Estimated by a model fitted to DFT

aluminum nitride AlN, (Zn_Al–Fe_Al) defect complex by ML-predicted HSE (remark: shallow levels aren't counted) → transition level above valence band (-1/-2) 3.99 eV
C (Fd-3m, No. 227), (Mg_C–Au_C) defect complex by estimated HSE (remark: shallow levels aren't counted) → transition level above valence band (-2/-3) 5.2 eV
alpha-quartz SiO2 (P3221), F on O's site next to interstitial Cu by estimated HSE (remark: shallow levels aren't counted) → transition level above valence band (+2/0) 3.35 eV
h-BN, (Cr_i–Sc_B) defect complex by ML-predicted HSE (remark: shallow levels aren't counted) → transition level above valence band (+2/+1) 1.64 eV
gallium nitride GaN, interstitial vanadium complexed with a substitutional As impurity at the N site by ML-HSE (remark: shallow levels aren't counted) → transition level above valence band (+2/+1) 2.08 eV
anatase TiO2 (I41/amd), Cu on Ti's site next to Ge on Ti's site by ML-HSE (remark: shallow levels aren't counted) → transition level above valence band (0/-1) 1.02 eV
3C-SiC (F-43m, No. 216), (Na_i–Ag_Si) defect complex by ML-HSE (remark: shallow levels aren't counted) → transition level above valence band (-1/-2) 1.49 eV
monoclinic ZrO2 (P21/c), vacancy of O next to a vacancy of O by ML-estimated HSE (remark: shallow levels aren't counted) → transition level above valence band (-1/-2) 5.05 eV
beta-Ga2O3 (C2/m, No. 12), (W_Ga–P_O) defect complex by ML-HSE (remark: shallow levels aren't counted) → transition level above valence band (+4/+2) 1.24 eV
α-BeO, (Li_i–N_O) defect complex by surrogate HSE (remark: shallow levels aren't counted) → transition level above valence band (0/-2) 9.05 eV
aluminum arsenide AlAs, (C_i–P_Al) defect complex by ML-predicted HSE (remark: shallow levels aren't counted) → transition level above valence band (-1/-2) 2.02 eV
alpha-Al2O3 (R-3c), As on Al's site next to Cl on O's site by surrogate HSE (remark: shallow levels aren't counted) → transition level above valence band (+3/+2) 3.24 eV
gallium arsenide GaAs, (Co_i–P_Ga) defect complex by ML-predicted HSE (remark: shallow levels aren't counted) → transition level above valence band (+3/+1) 0.24 eV
ZrSiO4 (I41/amd, No. 141), (Sn_Zr–Na_Zr) defect complex by ML-estimated HSE (remark: shallow levels aren't counted) → transition level above valence band (+1/0) 0.38 eV
magnesium oxide MgO, (Ca_Mg–Be_Mg) defect complex by ML-estimated HSE (remark: shallow levels aren't counted) → transition level above valence band (0/-1) 6.36 eV
monoclinic HfO2, (Li_Hf–Ba_Hf) defect complex by estimated HSE (remark: shallow levels aren't counted) → transition level above valence band (0/-1) 0.98 eV